Task: estimate the ML model of a dielectric-dependent hybrid+SOC result for the LaAl0.75Lu0.25O3/NaTaO3 heterojunction, strained to AgTaO3 (001) (remark: this method failed a lab check).
Answer: valence band lineup (LaAl0.75Lu0.25O3 measured from NaTaO3) 0.43 eV

Task: estimate the ML model of a dielectric-dependent hybrid+SOC result for LaYO3/SrSnO3 on Sr0.5Pb0.5TiO3(001) (remark: this method failed a lab check).
Answer: valence band lineup (LaYO3 measured from SrSnO3) 0.83 eV

Q: What does an ML model of a dielectric-dependent hybrid+SOC give for PbTiO3/AgNb0.25Sb0.75O3 on SrGeO3(001) (remark: this method failed a lab check)?
A: The valence band lineup (PbTiO3 measured from AgNb0.25Sb0.75O3) is 0.70 eV.

Task: estimate the ML model of a dielectric-dependent hybrid+SOC result for the KNbO3/AgSbO3 heterojunction, strained to NaNbO3 (001) (remark: this method failed a lab check).
Answer: valence band lineup (KNbO3 measured from AgSbO3) -0.69 eV

Task: estimate the ML model of a dielectric-dependent hybrid+SOC result for the β-In0.25Ga1.75O3/β-Al0.75Ga1.25O3 heterojunction, strained to β-In0.5Ga1.5O3 (001) (remark: this method failed a lab check).
Answer: valence band lineup (β-In0.25Ga1.75O3 measured from β-Al0.75Ga1.25O3) 0.01 eV

Task: estimate the ML model of a dielectric-dependent hybrid+SOC result for the BaZrO3/BaZr0.75Sn0.25O3 heterojunction, strained to Ba0.5Sr0.5Zr0.75Sn0.25O3 (001) (remark: this method failed a lab check).
Answer: valence band lineup (BaZrO3 measured from BaZr0.75Sn0.25O3) 0.05 eV

Task: estimate the ML model of a dielectric-dependent hybrid+SOC result for the KTaO3/LaAl0.75In0.25O3 heterojunction, strained to LaAlO3 (001) (remark: this method failed a lab check).
Answer: valence band lineup (KTaO3 measured from LaAl0.75In0.25O3) -0.22 eV

Task: estimate the ML model of a dielectric-dependent hybrid+SOC result for the SrTiO3/BiSc0.25In0.75O3 heterojunction, strained to Ca0.5Pb0.5Sn0.5Ti0.5O3 (001) (remark: this method failed a lab check).
Answer: valence band lineup (SrTiO3 measured from BiSc0.25In0.75O3) -0.68 eV

Q: What does an ML model of a dielectric-dependent hybrid+SOC give for the β-In0.25Ga1.75O3/β-Al0.75In0.5Ga0.75O3 heterojunction, strained to β-Al0.25In0.25Ga1.5O3 (001) (remark: this method failed a lab check)?
A: The valence band lineup (β-In0.25Ga1.75O3 measured from β-Al0.75In0.5Ga0.75O3) is -0.07 eV.

Task: estimate the ML model of a dielectric-dependent hybrid+SOC result for the LaGa0.5Y0.5O3/LaAl0.25Sc0.75O3 heterojunction, strained to KTaO3 (001) (remark: this method failed a lab check).
Answer: valence band lineup (LaGa0.5Y0.5O3 measured from LaAl0.25Sc0.75O3) -0.11 eV

Q: What does an ML model of a dielectric-dependent hybrid+SOC give for the BaTiO3/Ba0.5Pb0.5Hf0.25Ti0.75O3 heterojunction, strained to Sr0.5Pb0.5Hf0.75Ge0.25O3 (001) (remark: this method failed a lab check)?
A: The valence band lineup (BaTiO3 measured from Ba0.5Pb0.5Hf0.25Ti0.75O3) is -0.25 eV.

Q: What does an ML model of a dielectric-dependent hybrid+SOC give for KTa0.5Nb0.5O3/Sr0.5Pb0.5Sn0.5Ge0.5O3 on Ba0.5Pb0.5Hf0.5Ti0.5O3(001) (remark: this method failed a lab check)?
A: The valence band lineup (KTa0.5Nb0.5O3 measured from Sr0.5Pb0.5Sn0.5Ge0.5O3) is -0.37 eV.

Q: What does an ML model of a dielectric-dependent hybrid+SOC give for SrSnO3/PbHfO3 on Sr0.5Pb0.5SnO3(001) (remark: this method failed a lab check)?
A: The valence band lineup (SrSnO3 measured from PbHfO3) is -1.42 eV.

Q: What does an ML model of a dielectric-dependent hybrid+SOC give for the NaTaO3/LaGa0.25Sc0.75O3 heterojunction, strained to Sr0.5Pb0.5TiO3 (001) (remark: this method failed a lab check)?
A: The valence band lineup (NaTaO3 measured from LaGa0.25Sc0.75O3) is -0.26 eV.

Q: What does an ML model of a dielectric-dependent hybrid+SOC give for β-Al0.75Ga1.25O3/β-Al0.25In0.25Ga1.5O3 on β-Ga2O3(001) (remark: this method failed a lab check)?
A: The valence band lineup (β-Al0.75Ga1.25O3 measured from β-Al0.25In0.25Ga1.5O3) is -0.06 eV.

Task: estimate the ML model of a dielectric-dependent hybrid+SOC result for CaZrO3/YScO3 on KTa0.5Nb0.5O3(001) (remark: this method failed a lab check).
Answer: valence band lineup (CaZrO3 measured from YScO3) -0.60 eV

Task: estimate the ML model of a dielectric-dependent hybrid+SOC result for the β-Al0.25In0.25Ga1.5O3/β-Al0.5Ga1.5O3 heterojunction, strained to β-Al1.5Ga0.5O3 (−201) (remark: this method failed a lab check).
Answer: valence band lineup (β-Al0.25In0.25Ga1.5O3 measured from β-Al0.5Ga1.5O3) 0.22 eV

Task: estimate the ML model of a dielectric-dependent hybrid+SOC result for the PbZrO3/BaTi0.25Ge0.75O3 heterojunction, strained to SrTiO3 (001) (remark: this method failed a lab check).
Answer: valence band lineup (PbZrO3 measured from BaTi0.25Ge0.75O3) 0.95 eV

Task: estimate the ML model of a dielectric-dependent hybrid+SOC result for the NaNbO3/YScO3 heterojunction, strained to PbSnO3 (001) (remark: this method failed a lab check).
Answer: valence band lineup (NaNbO3 measured from YScO3) 0.26 eV

Task: estimate the ML model of a dielectric-dependent hybrid+SOC result for the SrGeO3/SrSnO3 heterojunction, strained to SrTiO3 (001) (remark: this method failed a lab check).
Answer: valence band lineup (SrGeO3 measured from SrSnO3) 0.82 eV

Task: estimate the ML model of a dielectric-dependent hybrid+SOC result for the Ba0.5Ca0.5TiO3/SrHf0.25Sn0.75O3 heterojunction, strained to SrTiO3 (001) (remark: this method failed a lab check).
Answer: valence band lineup (Ba0.5Ca0.5TiO3 measured from SrHf0.25Sn0.75O3) 0.95 eV

Task: estimate the ML model of a dielectric-dependent hybrid+SOC result for the BiScO3/Ba0.5Sr0.5TiO3 heterojunction, strained to BaTiO3 (001) (remark: this method failed a lab check).
Answer: valence band lineup (BiScO3 measured from Ba0.5Sr0.5TiO3) 0.56 eV

Q: What does an ML model of a dielectric-dependent hybrid+SOC give for the La0.5Y0.5Al0.25Ga0.75O3/LaAl0.25Ga0.75O3 heterojunction, strained to SrTiO3 (001) (remark: this method failed a lab check)?
A: The valence band lineup (La0.5Y0.5Al0.25Ga0.75O3 measured from LaAl0.25Ga0.75O3) is -0.14 eV.

Q: What does an ML model of a dielectric-dependent hybrid+SOC give for the β-Al1.25Ga0.75O3/β-Al1.5In0.25Ga0.25O3 heterojunction, strained to β-AlGaO3 (001) (remark: this method failed a lab check)?
A: The valence band lineup (β-Al1.25Ga0.75O3 measured from β-Al1.5In0.25Ga0.25O3) is 0.02 eV.

Q: What does an ML model of a dielectric-dependent hybrid+SOC give for the NaSbO3/LaAl0.25Lu0.75O3 heterojunction, strained to NaSbO3 (001) (remark: this method failed a lab check)?
A: The valence band lineup (NaSbO3 measured from LaAl0.25Lu0.75O3) is -1.51 eV.

Task: estimate the ML model of a dielectric-dependent hybrid+SOC result for the Sr0.5Pb0.5HfO3/Ba0.5Sr0.5Hf0.25Ti0.75O3 heterojunction, strained to Ba0.5Sr0.5TiO3 (001) (remark: this method failed a lab check).
Answer: valence band lineup (Sr0.5Pb0.5HfO3 measured from Ba0.5Sr0.5Hf0.25Ti0.75O3) 0.77 eV

Q: What does an ML model of a dielectric-dependent hybrid+SOC give for the NaTaO3/LaScO3 heterojunction, strained to SrTiO3 (001) (remark: this method failed a lab check)?
A: The valence band lineup (NaTaO3 measured from LaScO3) is -0.36 eV.

Q: What does an ML model of a dielectric-dependent hybrid+SOC give for β-Al0.5In0.25Ga1.25O3/β-Al0.5In0.5GaO3 on β-Al1.5In0.5O3(010) (remark: this method failed a lab check)?
A: The valence band lineup (β-Al0.5In0.25Ga1.25O3 measured from β-Al0.5In0.5GaO3) is -0.12 eV.

Task: estimate the ML model of a dielectric-dependent hybrid+SOC result for β-Al0.5In0.25Ga1.25O3/β-Al1.25Ga0.75O3 on β-Al0.25In0.25Ga1.5O3(−201) (remark: this method failed a lab check).
Answer: valence band lineup (β-Al0.5In0.25Ga1.25O3 measured from β-Al1.25Ga0.75O3) 0.39 eV

Task: estimate the ML model of a dielectric-dependent hybrid+SOC result for the BaSnO3/Ba0.5Sr0.5TiO3 heterojunction, strained to PbHf0.25Ti0.75O3 (001) (remark: this method failed a lab check).
Answer: valence band lineup (BaSnO3 measured from Ba0.5Sr0.5TiO3) -0.94 eV

Q: What does an ML model of a dielectric-dependent hybrid+SOC give for the NaSbO3/Ba0.5Ca0.5Hf0.75Ge0.25O3 heterojunction, strained to CaHfO3 (001) (remark: this method failed a lab check)?
A: The valence band lineup (NaSbO3 measured from Ba0.5Ca0.5Hf0.75Ge0.25O3) is -0.30 eV.

Task: estimate the ML model of a dielectric-dependent hybrid+SOC result for β-Al0.5Ga1.5O3/β-AlIn0.5Ga0.5O3 on β-AlIn0.25Ga0.75O3(001) (remark: this method failed a lab check).
Answer: valence band lineup (β-Al0.5Ga1.5O3 measured from β-AlIn0.5Ga0.5O3) -0.05 eV